Properties predicted by machine learning for real and hypothetical materials (not first-principles results)

Task: estimate the ML-r²SCAN+rVV10 result for amorphous Ta50Hf36Ti14 oxide (remark: a learned potential made the glass).
Answer: material density 7.82 g/cm³

Q: What does ML-r²SCAN+rVV10 with HSE06 band edges give for the BiOBr monolayer/AuIn2(111) interface (remark: this method failed a lab check)?
A: The electron Schottky barrier is -0.41 eV.

Q: What does ML-r2SCAN meta-GGA give for Zr2NiIr2CuAl2 [P-4m2]?
A: The Drude plasma frequency is 3.75 eV.

Q: What does ML-r2SCAN meta-GGA give for V5Zn2FeCo2 intermetallic [P4/mmm]?
A: The elastic shear modulus is 77 GPa.

Task: estimate the ML-r2SCAN meta-GGA result for an ErSb contact to InAs(100).
Answer: interfacial energy γ -0.01 J/m2

Q: What does ML-r2SCAN meta-GGA give for FeCo8Ni16Ir intermetallic [P4/mmm]?
A: The elastic shear modulus is 103 GPa.

Q: What does ML-HSE06 + spin-orbit coupling give for the junction between ZnSe0.75S0.25 and In0.0625Al0.125Ga0.8125P0.875Sb0.125 on Si(001) (remark: this method failed a lab check)?
A: The VBO (ZnS0.25Se0.75 relative to In0.0625Al0.125Ga0.8125P0.875Sb0.125) is -0.80 eV.

Q: What does ML-r2SCAN meta-GGA give for a LaGe contact to AlN(10-10)?
A: The interfacial energy γ is 1.62 J/m2.